RbBa7Eu7Mn8O30 (Fm-3m) | ML-r2SCAN+U | interband ε2 (2 eV): 0.93
Rh3Sn2 (P-3m1) | ML-r2SCAN | interband ε2 (2 eV): 18.5
CaLa2As2 (P4/mbm) | ML-r2SCAN | interband ε2 (2 eV): 9.0
Zr5Ge4Ir2Ru2Pt (Cmmm) | ML-r2SCAN | interband ε2 (2 eV): 19.7